To the reader: each result here is what a machine-learned model estimates the named functional would give, not a calculation or measurement. Some random noise has been added.

Question: For a film of Mo(110) on NbC(001) with a sheet density of 6.0e14 B atoms per cm² at the interface (remark: not checked against measurements), what is the interfacial work of separation in estimated r2SCAN? Answer: 3.0 J/m².
If you need the relaxed work of adhesion for MoO2(100) coated with Ag(001), with Cr at 0.85 monolayer coverage at the boundary (remark: this method has passed no lab check, and failed one on pairs that react), estimated r2SCAN+rVV10 gives 2.3 J/m².
Estimated r2SCAN | Cd(0001) on tetragonal zirconia-structured ZrO2(101) with 1.2e15 F atoms per square centimetre where the two meet (remark: not checked against measurements) | interfacial work of separation (both surfaces relaxed, impurity retained by the one that binds it more strongly) | 1.09 J/m²
As for an overlayer of Re(0001) on YVO4(100) with 5.6 atoms of Si per square nanometre at the buried interface (remark: not checked against measurements), the relaxed work of adhesion with estimated r2SCAN comes out at about 0.6 J/m².
What does estimated r2SCAN give for the interfacial work of separation of an interface holding B at 3/4 monolayer coverage between Ce(111) and ZrC(001) (remark: not checked against measurements)? 2.6 J/m².
The short answer is that the estimated r2SCAN relaxed work of separation (impurity left on the energetically preferred surface) for TiN(001) in contact with ε-TaN-structured TaN(11-20) across an interface containing 1.0e15 atoms/cm² of N (remark: not checked against measurements) is 0.0 J/m².
Note that the estimated r2SCAN+rVV10 relaxed film-substrate work of separation for the Sn(100)/Mo-terminated Mo2B(001) interface with O at a coverage of 1/3 ML (remark: this method has passed no lab check, and failed one on pairs that react) is 1.68 J/m².
Q: What is the estimated r2SCAN+rVV10 work of separation after relaxation for the interface between Pd(001) and C-terminated WC(0001) containing 0.58 ML of Al (remark: this method has passed no lab check, and failed one on pairs that react)? A: about 2.8 J/m².
With the estimated r2SCAN+rVV10 functional, the relaxed work of adhesion for the Tl(0001)/NbB(111) interface with C at a coverage of 1.38 ML (remark: this method has passed no lab check, and failed one on pairs that react) works out to 0.9 J/m².
For the separation energy per unit area (after relaxation, impurity kept on the side that minimizes the energy) of an overlayer of V(110) on V-terminated V2AlC(0001) with P at a dose of 1.1e15 cm^-2 at the buried interface (remark: this method has passed no lab check, and failed one on pairs that react), estimated r2SCAN+rVV10 yields 4.8 J/m².
Result for Bi(0001) on MoSi2(110) with Cl at an areal density of 2.4 nm^-2 trapped beneath the film (remark: not checked against measurements), estimated r2SCAN level, relaxed separation work (lower of the values for leaving the impurity on the film or on the substrate): about 0.3 J/m².
